the scandium cadmium sulfide Sc₆CdS₅ in C2/m was studied in ML-hybrid DFT (HSE06), where its predicted bandgap energy equals 0.00 eV.